Estimated by a model fitted to DFT

compound  method  remark  result
LaSeF (0001)/Cs2PtCl6 (111) interface  ML-estimated r2SCAN+rVV10  -  work of separation (WoS) 0.35 J/m^2
Pmmn Cu3Al(100) on Pnma ScAlO3(110)  ML-estimated r2SCAN+rVV10  this method failed a lab check: work of separation  work of separation (WoS) 1.27 J/m^2
Rb2S (110)/KMgF3 (100) interface  ML-estimated r2SCAN+rVV10  -  work of separation (WoS) 0.51 J/m^2
TiO2 (100) [P4_2/mnm]/CdF2 (110) interface  ML-estimated r2SCAN+rVV10  -  work of separation (WoS) 1.05 J/m^2
Co2Al9 (001)/TiC (100) interface  ML-estimated r2SCAN+rVV10  -  work of separation (WoS) 2.86 J/m^2
Pbam Ru5Si3(010) on P-4m2 Si3Ge(112) [diamond structure (110)]  ML-estimated r2SCAN+rVV10  this method failed a lab check: work of separation  work of separation (WoS) 4.36 J/m^2
BaWO4 (101)/P (010) interface  ML-estimated r2SCAN+rVV10  -  work of separation (WoS) 0.28 J/m^2
Nb(110) on PdSi(111) (MnP structure)  ML-estimated r2SCAN+rVV10  this method has passed no lab check, and failed one on pairs that react  interfacial cleavage energy 3.8 J/m^2
Pt6Si5 (001)/hexagonal C (0001) interface  ML-estimated r2SCAN+rVV10  -  work of separation (WoS) 0.45 J/m^2
Cmcm ZrSi(010) on P6/mmm HfB2(11-20)  ML-estimated r2SCAN+rVV10  -  work of separation (WoS) 3.42 J/m^2
BP (110)/YNiBi (110) interface  ML-estimated r2SCAN+rVV10  -  work of separation (WoS) 1.96 J/m^2
DyH2 (110)/LaZn (110) interface  ML-estimated r2SCAN+rVV10  -  work of separation (WoS) 1.77 J/m^2
Hf3Ge2 (100)/Lu2Si2O7 (110) interface  ML-estimated r2SCAN+rVV10  this method failed a lab check: work of separation  work of separation (WoS) 1.62 J/m^2
Ag (111)/Pt2Si (112) interface  ML-estimated r2SCAN+rVV10  -  work of separation (WoS) 2.41 J/m^2
P63/mmc Ho(0001) on Fm-3m NbC(100)  ML-estimated r2SCAN+rVV10  -  work of separation (WoS) 2.97 J/m^2
Fm-3m PtSn2(111) on Fm-3m Ag(111)  ML-estimated r2SCAN+rVV10  -  work of separation (WoS) 1.46 J/m^2
IrO2 (110)/Bi2Ru2O7 (100) interface  ML-estimated r2SCAN+rVV10  -  work of separation (WoS) 1.71 J/m^2
Ca2PI (0001)/Bi2O2Se (103) interface  ML-estimated r2SCAN+rVV10  -  work of separation (WoS) 0.22 J/m^2
monoclinic MoO2 (010)/TiO (001) interface  ML-estimated r2SCAN+rVV10  -  work of separation (WoS) 2.31 J/m^2
Pm-3m MgAg(110) on P-6m2 ZrTe(10-10)  ML-estimated r2SCAN+rVV10  -  work of separation (WoS) 0.79 J/m^2
YGe3 (010)/InSb (110) interface  ML-estimated r2SCAN+rVV10  this method failed a lab check: work of separation  work of separation (WoS) 1.46 J/m^2
MoB2 (10-11)/Ti (10-10) interface  ML-estimated r2SCAN+rVV10  -  work of separation (WoS) 6.05 J/m^2
Hf (10-10)/IrO2 (110) interface  ML-estimated r2SCAN+rVV10  -  work of separation (WoS) 6.11 J/m^2
Pt (110)/YZn (111) interface  ML-estimated r2SCAN+rVV10  -  work of separation (WoS) 5.46 J/m^2
GaAs (111)B/InP (111)A interface  ML-estimated r2SCAN+rVV10  -  work of separation (WoS) 2.23 J/m^2
RuAl (110)/CoSi2 (111) (fluorite type)  ML-estimated r2SCAN+rVV10  this method has passed no lab check, and failed one on pairs that react  interfacial cleavage energy 3.89 J/m^2
TiSe2 (0001)/AuI (001) interface  ML-estimated r2SCAN+rVV10  this method failed a lab check: work of separation  work of separation (WoS) 0.25 J/m^2
Au (111)/YSe (100) interface  ML-estimated r2SCAN+rVV10  -  work of separation (WoS) 2.01 J/m^2
Pm-3m ScRh3(110) on R-3m NaInSe2(01-12)  ML-estimated r2SCAN+rVV10  this method failed a lab check: work of separation  work of separation (WoS) 2 J/m^2
NbO (100)/ScNiBi (110) interface  ML-estimated r2SCAN+rVV10  this method failed a lab check: work of separation  work of separation (WoS) 2.43 J/m^2
FePt (100)/Pd4S (100) interface  ML-estimated r2SCAN+rVV10  -  work of separation (WoS) 3.42 J/m^2
Sr2Ru3O10 (10-1)/Al (110) interface  ML-estimated r2SCAN+rVV10  -  work of separation (WoS) 4.71 J/m^2